Mg3Cu in P6_3cm, #185
functional: ML-r²SCAN
elastic constant (C11): 96 GPa

Ni3CB in P63/mmc
functional: ML-r²SCAN
elastic constant (C11): 369 GPa

K3CuSe2 in R-3c, #167
functional: ML-r2SCAN+rVV10
elastic constant (C11): 32 GPa

InRhY2 in I4/mmm
functional: ML-r²SCAN
elastic constant (C11): 108 GPa

Pt3Te2 in C2/c, #15
functional: ML-r²SCAN
elastic constant (C11): 195 GPa

Mg4As2O9 in P-3c1, #165
functional: ML-r²SCAN
elastic constant (C11): 327 GPa

CuPdAuS2 in Cmc21
functional: ML-r²SCAN
elastic constant (C11): 134 GPa

LaYCo10 in Pmmm, #47
functional: ML-r²SCAN
elastic constant (C11): 198 GPa

Sr3FO in P6_3/mmc, #194
functional: ML-r2SCAN+rVV10
elastic constant (C11): 64 GPa

Nb5GaAgPd3 in P3m1
functional: ML-r²SCAN
elastic constant (C11): 276 GPa

Y3Nb11Cu2Te4Pd10 in P-4m2, #115
functional: ML-r²SCAN
elastic constant (C11): 198 GPa

ZrPd6In in P4/mmm
functional: ML-r²SCAN
elastic constant (C11): 236 GPa

Sc5TiNbCrAs7 in P-31c
functional: ML-r²SCAN
elastic constant (C11): 177 GPa

Mg2Te3 in C2/m, #12
functional: ML-r²SCAN
elastic constant (C11): 60 GPa

Ba3Tm2Mg2In8 in Pnma, #62
functional: ML-r²SCAN
elastic constant (C11): 74 GPa

Ba5Th7MnCo3 in P4/mmm, #123
functional: ML-r²SCAN
elastic constant (C11): 58 GPa

Pd5SnSi in P4/mmm
functional: ML-r²SCAN
elastic constant (C11): 238 GPa

BeCu3Si8Ni3Pt in P3
functional: ML-r²SCAN
elastic constant (C11): 249 GPa

Y4MgPtZn2 in R-3m, #166
functional: ML-r²SCAN
elastic constant (C11): 118 GPa

MnGe2Te4 in R-3m
functional: ML-r2SCAN+rVV10
elastic constant (C11): 80 GPa

BaSr2CaSb2O in I4mm, #107
functional: ML-r2SCAN+rVV10
elastic constant (C11): 88 GPa

Y5Ni2Te in I4/mcm, #140
functional: ML-r²SCAN
elastic constant (C11): 94 GPa

Si2H10N2O6P2Zn2 in P2_1, #4
functional: ML-r2SCAN+rVV10
elastic constant (C11): 58 GPa

Y2CuLa in Fm-3m, #225
functional: ML-r²SCAN
elastic constant (C11): 71 GPa

GdTiTeO6 in P-31c, #163
functional: ML-r²SCAN
elastic constant (C11): 268 GPa

Na6WN4 in P6_3mc, #186
functional: ML-r²SCAN
elastic constant (C11): 112 GPa

Cs2SrGeO4 in P2_1/c, #14
functional: ML-r²SCAN
elastic constant (C11): 74 GPa

Ni3MnAl in Pm-3m
functional: ML-r²SCAN
elastic constant (C11): 213 GPa

Rb2Ca2Y2Mn2Ni3S12 in P1
functional: ML-r²SCAN
elastic constant (C11): 82 GPa

SrAl3Si in Immm
functional: ML-r²SCAN
elastic constant (C11): 98 GPa

Ba4Sr8Mg9Ti3O27 in P-1, #2
functional: ML-r²SCAN
elastic constant (C11): 220 GPa

LiGeO(PO4) in P-1, #2
functional: ML-r²SCAN
elastic constant (C11): 231 GPa